A fitted model's guesses for materials that may not exist

When orthorhombic Ca8 Pt2 Si2 Zr1 (space group Cmcm, #63) is calculated with ML-r2SCAN, quasi-harmonic to first order, the αV/3 at room temperature (r2SCAN) is 14.9 ppm/°C.
When CdGeP2 (space group I-42d) is calculated with ML-r2SCAN meta-GGA, the αV/3 at room temperature is 5.9 ppm/°C.
When orthorhombic Ga1 Sc3 Te6 (space group Cmc2₁, #36) is calculated with ML-r2SCAN+rVV10, quasi-harmonic to first order, the αV/3 at room temperature (r2SCAN) is 13.0 ppm/°C.
When triclinic O15 Pb2 S10 Sc10 V3 (space group P1, #1) is calculated with ML-r2SCAN, quasi-harmonic to first order, the αV/3 at room temperature (r2SCAN) is 7.8 ppm/°C.
When Ba4Se6O19 (space group P-3m1) is calculated with ML-r2SCAN, quasi-harmonic to first order, the αV/3 at room temperature (r2SCAN) is 16.1 ppm/°C.
We ran ML-r2SCAN+rVV10 on Y2Ag3SbSe6 (space group C2/m) and found that its αV/3 at room temperature is 18.7 ppm/°C.
When Ba2SnO2Se2 (space group I4/mmm) is calculated with ML-r2SCAN, quasi-harmonic to first order, the αV/3 at room temperature (r2SCAN) is 14.6 ppm/°C.
We ran ML-r2SCAN, quasi-harmonic to first order on AuHgO2 (space group C2) and found that its αV/3 at room temperature (r2SCAN) is 10.3 ppm/°C.